Estimates for ideal, clean interfaces

Zr3Si(110) grown on Ta2AlC(0001)
functional: estimated r2SCAN+rVV10
work of separation W_sep: 4.56 J/m^2

Mo2N(001) grown on SrGa4(103)
functional: estimated r2SCAN+rVV10
work of separation W_sep: 2.43 J/m^2

AuSn(10-11) grown on LuMg(111)
functional: estimated r2SCAN+rVV10
work of separation W_sep: 3.23 J/m^2

Zr3Te(100) grown on ScGe2(010)
functional: estimated r2SCAN+rVV10
work of separation W_sep: 2.86 J/m^2